Formula & Symmetry & Theory & Estimated bandgap energy [eV] \\
\hline
CeNCl & #29 & ML-r2SCAN & 1.40 \\
Mo$_5$RhMg$_4$ & #123 & ML-r2SCAN & 0.00 \\
Y$_3$Ir$_{12}$In & #123 & ML-r2SCAN & 0.00 \\
GaZr$_2$Te$_4$ & #12 & ML-r²SCAN+rVV10 & 0.00 \\